At the ML-r2SCAN+rVV10 with HSE06 band edges level, Pnma GdGaO3(001) on 6H SiC(10-10) (remark: 4f levels left out) shows a valence band offset of GdGaO₃ with respect to SiC of -2.7 eV.
According to ML-r2SCAN with hybrid band edges, Y₀.₉Nb₀.₁O₁.₆ in contact with MoSe₂ monolayer (remark: a learned potential made the glass; this method failed a lab check) has a conduction band offset (CBO, Y₀.₉Nb₀.₁O₁.₆ relative to MoSe₂) of 2.8 eV.
At the ML-r2SCAN level, ScInSnCl₆ (P312, no. 149) shows a r2SCAN high-frequency relative permittivity of 3.8.
According to ML-r2SCAN, ZrHf₂Mg₄ (I4/mmm, no. 139) has an estimated band-gap energy of 0.0 eV.
At the ML-r2SCAN+rVV10 level, Ge8H8Br2NiN4 (I4122) shows a shear modulus of 13 GPa.
At the ML-r2SCAN level, AgBiClF3 (C2/m) shows an effective mass of a hole (m*h) of 5 m_0.
According to an ML model of a dielectric-dependent hybrid with spin–orbit coupling, the junction between KNb₀.₅Ta₀.₅O₃ and KSb₀.₅Nb₀.₅O₃, coherently strained to (001)-oriented Pb₀.₅Sr₀.₅TiO₃ (remark: this method failed a lab check) has a valence band offset of KTa₀.₅Nb₀.₅O₃ with respect to KNb₀.₅Sb₀.₅O₃ of 0.3 eV.
At the ML-r2SCAN level, Sr₂GeO₄ (P2₁/c, no. 14) shows an effective mass of a hole (m*h) of 8 m_0.
At the ML-r2SCAN+rVV10 with HSE06 band edges level, a V (110) coating on AlN (101̄0) (wurtzite type) shows a φBn of 2.6 eV.
According to ML-r2SCAN, Al₃Ga₈N₁₁ (Cc, no. 9) has a clamped-ion dielectric permittivity ε(∞) of 5.0.
According to ML-r2SCAN+rVV10 with HSE06 band edges, Se vacancy in Bi2Te2Se (R-3m) (in the growth that favours it most) (remark: further charges may be stable) has a midgap formation energy of 1.1 eV.
According to ML-r2SCAN+rVV10, NiAl(110) on BaO-ended BaSnO3(001) (cubic perovskite structure) (remark: this method failed a lab check) has a W_sep of 0.9 J m-2.
At the ML-r2SCAN+D3 level, a-AlGaTeSe (atomic ratio Al:Ga:Te:Se = 12:5:11:72) (remark: a learned potential made the glass) shows an estimated band gap (tail states excluded) of 1.3 eV.
At the ML-r2SCAN+U level, Mn(NO₃)₂ (P2₁/c, no. 14) shows an effective mass of a hole (m*h) of 6 m_0.
According to ML-r2SCAN+D3, amorphous As51Ga13Si9Te27 (remark: a learned potential made the glass) has a per-atom formation energy of 0.0 eV/atom.
At the ML-r2SCAN+rVV10 level, a Pb (111) coating on MgO (001) (rock salt type) (remark: this method failed a lab check) shows a W_sep of 0.4 J m-2.